- Y₃GaO₆ in P3m1: ML-r2SCAN+U (remark: without LO-TO splitting) top zone-centre optical mode 683 cm⁻¹
- Sr₃Zn₃Co₄Au₆ in P6₃/m: ML-PBEsol + SOC bulk resistivity at room temperature 52 micro-ohm cm
- CaAl₂Se₂O₂ in Cccm: ML-DFT-HSE06 optical dielectric constant 4.1
- magnesium tellurite(21̄1̄2) slab in P3̄1c: ML-r2SCAN+rVV10 ionisation energy 6.0 eV
- junction between β-Al₀.₅In₀.₂₅Ga₁.₂₅O₃ and β-AlInₓGa₁₋ₓO₃ (x = 0.25) (substrate: β-Ga₂O₃(010)): an ML model of a dielectric-dependent hybrid + SOC (remark: this method failed a lab check) valence band offset ΔEv (positive if lower in the second layer) 0.2 eV
- Ca5TeS4 in R3m, (01-12) surface: ML-r2SCAN+rVV10 specific surface energy 0.6 J/m²
- Mg₃Ti₇CN₃O₆ in P4/mmm: ML-DFT-r2SCAN estimated energy band gap 0.0 eV
- CaPu₇Ni₇Ag₇Pb₅ in Cm: ML-DFT-r2SCAN bulk resistivity at room temperature 133 micro-ohm cm